Estimated by a model fitted to DFT

formula, theory, remark, work of separation [J/m²]
NaCl-type NdSb(100)/trigonal MgCl2(0001) junction, ML-estimated r2SCAN+rVV10, this method failed a lab check: work of separation, 0.15
I4/m Ti4O5(101) on Pm-3m LiTl(110), ML-estimated r2SCAN+rVV10, -, 1.91
orthorhombic FeSe2(010)/orthorhombic Si2N2O(110) junction, ML-estimated r2SCAN+rVV10, -, 1
Fm-3m Ir(110) on Fm-3m Al(100), ML-estimated r2SCAN+rVV10, -, 5.44
tetragonal Hf3Si2(110)/cubic Fe(100) junction, ML-estimated r2SCAN+rVV10, -, 4.73
trigonal Ag2F(10-10)/orthorhombic YGe(001) junction, ML-estimated r2SCAN+rVV10, -, 2.71
tetragonal AgLaOS(001)/hexagonal CuAlO2(10-10) junction, ML-estimated r2SCAN+rVV10, -, 0.73
orthorhombic Nb2C(100)/α-Ta(110) junction, ML-estimated r2SCAN+rVV10, -, 3.82